Rough figures, taken from calculations and perturbed at random

- monoclinic ZrO2 (space group P21/c), Cl on O's site next to Ga on Zr's site: approximate HSE (remark: the host may rearrange around Cl_O–Ga_Zr(+4)) (4+/0) transition level above the valence band 0.44 eV
- monoclinic ZrHfO4 (space group Pc, monoclinic), zirconium-site aluminum paired with hafnium-site tungsten (AlZr–WHf), chemically ordered alloy: approximate HSE (-/2-) double acceptor level above the valence band 4.62 eV
- corundum (Al2O3), oxygen-site nitrogen (NO): approximate HSE (3+/2+) triple donor level above the valence band 0.59 eV
- anatase TiO2 (space group I41/amd, tetragonal), titanium-site aluminum paired with an interstitial hydrogen atom (Al_Ti–H_i): approximate HSE (+/0) donor level above the valence band 0.36 eV
- β-Si3N4, nitrogen-site oxygen paired with an interstitial oxygen atom (O_N–O_i): approximate HSE (-/3-) transition level above the valence band 5.14 eV
- GaAs, arsenic-site nitrogen paired with arsenic-site selenium (NAs–SeAs): approximate HSE (remark: the host may rearrange around N_As–Se_As(-1)) (+/-) transition level above the valence band 1.19 eV
- AlN, nitrogen-site carbon paired with aluminum-site magnesium (CN–MgAl): approximate HSE (remark: C_N–Mg_Al(+4) can rearrange into a lower defect; C_N–Mg_Al(+4) may not be converged) (4+/0) transition level above the valence band 1.13 eV